Estimates for ideal, clean interfaces

Task: estimate the ML-estimated r2SCAN+rVV10 result for Sb2S3 (100)/InGaP2 (100) [zincblende (110)].
Answer: W_sep 0.39 J/m²

Task: estimate the ML-estimated r2SCAN+rVV10 result for Pt (100)/K2PtS2 (001) (remark: this method failed a lab check: work of separation).
Answer: W_sep 0.72 J/m²

Task: estimate the ML-estimated r2SCAN+rVV10 result for Mo3Ge (110)/SrNbO3 (100).
Answer: W_sep 2.66 J/m²

Task: estimate the ML-estimated r2SCAN+rVV10 result for C2/m Pt3Si(110) on Fm-3m Al(100).
Answer: W_sep 3.9 J/m²

Q: What does ML-estimated r2SCAN+rVV10 give for TiAl(101) on Ni2Si(100) (Co2Si structure) (remark: this method has passed no lab check, and failed one on pairs that react)?
A: The W_sep is 3.71 J/m².

Task: estimate the ML-estimated r2SCAN+rVV10 result for Pm-3m ScAl3(100) on P6/mmm MgB2(10-11).
Answer: W_sep 2.32 J/m²

Q: What does ML-estimated r2SCAN+rVV10 give for WC (10-10)/TiB (210)?
A: The W_sep is 4.9 J/m².

Q: What does ML-estimated r2SCAN+rVV10 give for Ru (10-11)/Ca2Ge (100) (remark: this method failed a lab check: work of separation)?
A: The W_sep is 1.93 J/m².

Task: estimate the ML-estimated r2SCAN+rVV10 result for NbO (100)/AuSn4 (110).
Answer: W_sep 2.27 J/m²

Q: What does ML-estimated r2SCAN+rVV10 give for NbAu2 (10-10)/YSi (001)?
A: The W_sep is 3.12 J/m².

Q: What does ML-estimated r2SCAN+rVV10 give for Y (0001) deposited on rock salt-type NbN (001) (remark: this method has passed no lab check, and failed one on pairs that react)?
A: The W_sep is 2.68 J/m².

Q: What does ML-estimated r2SCAN+rVV10 give for Os(0001) on RuB2(210) (ruthenium diboride structure) (remark: this method has passed no lab check, and failed one on pairs that react)?
A: The W_sep is 4.21 J/m².

Task: estimate the ML-estimated r2SCAN+rVV10 result for cubic C (110)/SiO2 (001) [I-42d].
Answer: W_sep 2.26 J/m²

Q: What does ML-estimated r2SCAN+rVV10 give for Ir2Si (001)/Ge (111) (remark: this method failed a lab check: work of separation)?
A: The W_sep is 2.71 J/m².

Task: estimate the ML-estimated r2SCAN+rVV10 result for Co2Al9 (101)/hexagonal GaN (10-10) (remark: this method failed a lab check: work of separation).
Answer: W_sep 2.45 J/m²

Task: estimate the ML-estimated r2SCAN+rVV10 result for CoSi2 (110)/MgAg (110).
Answer: W_sep 2.34 J/m²

Q: What does ML-estimated r2SCAN+rVV10 give for YB12 (111)/ScB2 (10-11)?
A: The W_sep is 4.51 J/m².

Task: estimate the ML-estimated r2SCAN+rVV10 result for C2/m CoGe(001) on R-3m Ti8C5(01-15).
Answer: W_sep 3.61 J/m²

Task: estimate the ML-estimated r2SCAN+rVV10 result for Ir (110)/PbBi2S4 (001) (remark: this method failed a lab check: work of separation).
Answer: W_sep 2.59 J/m²

Task: estimate the ML-estimated r2SCAN+rVV10 result for P-6m2 LiPd(10-11) on Fm-3m MgO(100) (remark: this method failed a lab check: work of separation).
Answer: W_sep 0.81 J/m²

Q: What does ML-estimated r2SCAN+rVV10 give for Pb (111) deposited on orthorhombic perovskite-type LaGaO3 (010) (remark: this method failed a lab check: a work of adhesion's change between two substrates)?
A: The W_sep is 1.25 J/m².

Q: What does ML-estimated r2SCAN+rVV10 give for Po (100)/P (010) (remark: this method failed a lab check: work of separation)?
A: The W_sep is 0.4 J/m².

Q: What does ML-estimated r2SCAN+rVV10 give for Hf3AlN (001)/Ta2O5 (100) (remark: this method failed a lab check: work of separation)?
A: The W_sep is 2.43 J/m².

Task: estimate the ML-estimated r2SCAN+rVV10 result for Ag (111)/TaIr3 (111).
Answer: W_sep 3.35 J/m²

Q: What does ML-estimated r2SCAN+rVV10 give for CaO2 (001)/NdN (100)?
A: The W_sep is 2.26 J/m².

Q: What does ML-estimated r2SCAN+rVV10 give for I4/m Ba2CaWO6(001) on I4/mmm Sr2ZnN2(001)?
A: The W_sep is 1.1 J/m².

Q: What does ML-estimated r2SCAN+rVV10 give for ScSb (100)/Ir3Ge7 (100)?
A: The W_sep is 1.31 J/m².

Task: estimate the ML-estimated r2SCAN+rVV10 result for Nb (110)/NbPd3 (112).
Answer: W_sep 4.21 J/m²

Q: What does ML-estimated r2SCAN+rVV10 give for TaAs2 (10-1)/Ag2SiO3 (010) (remark: this method failed a lab check: work of separation)?
A: The W_sep is 1.31 J/m².

Q: What does ML-estimated r2SCAN+rVV10 give for Pb2OClF (010)/Al5C3N (0001)?
A: The W_sep is 0.32 J/m².

Q: What does ML-estimated r2SCAN+rVV10 give for VNi3 (112)/BaCu2Se2 (101) (remark: this method failed a lab check: work of separation)?
A: The W_sep is 2.24 J/m².

Q: What does ML-estimated r2SCAN+rVV10 give for Ti (10-11)/Ca3WO6 (10-1) (remark: this method failed a lab check: work of separation)?
A: The W_sep is 3.1 J/m².